Neural-network predictions (not first-principles results)

1. AlGaN2 (0001) covered by Mo3Si: ML-r²SCAN interface energy 1.84 J/m²
2. AlN (000-1) covered by TiOs: ML-r²SCAN interface energy 3.13 J/m²
3. InAlP2 (001) covered by ScSb: ML-r²SCAN interface energy 0.07 J/m²
4. 6H-SiC (0001) covered by VSn2: ML-r²SCAN interface energy 1.60 J/m²
5. CdSe (0001) covered by Pd2Ge: ML-r²SCAN interface energy 0.92 J/m²
6. AlGaAs2 (110) covered by Ta5B6: ML-r²SCAN interface energy 1.76 J/m²
7. IrGe on CdZnTe2(001): ML-r²SCAN interface energy 1.04 J/m²
8. 3C-SiC (001) covered by Pt2Ge: ML-r²SCAN interface energy 0.36 J/m²
9. GaAs (001) covered by NbNi3: ML-r²SCAN interface energy 1.01 J/m²
10. SiGe (110) covered by Zr3In: ML-r²SCAN interface energy -0.45 J/m²
11. InGaAs2 (110) covered by LuSi: ML-r²SCAN interface energy -0.16 J/m²
12. Si (111) covered by RuGa: ML-r²SCAN interface energy -0.05 J/m²